* Yb15Hf5Ir3Pd8Rh (space group #119): ML-r2SCAN interband imaginary permittivity ε″ at 1.25 eV 27
* Sn4C2NdAs (space group #187): ML-r2SCAN interband imaginary permittivity ε″ at 1.25 eV 22
* Sc2HfGa6 (space group #191): ML-r2SCAN interband imaginary permittivity ε″ at 1.25 eV 25
* SmGe3Al7 (space group #167): ML-r2SCAN interband imaginary permittivity ε″ at 1.25 eV 53
* Pt2NiRh (space group P4/mmm): ML-r2SCAN interband imaginary permittivity ε″ at 1.25 eV 44
* Ta2ZnGa2 (space group P-3m1): ML-r2SCAN interband imaginary permittivity ε″ at 1.25 eV 26
* In6Ga3Cu4Au2 (space group #229): ML-r2SCAN interband imaginary permittivity ε″ at 1.25 eV 49
* SrCu2Ga2Sn (space group #63): ML-r2SCAN interband imaginary permittivity ε″ at 1.25 eV 38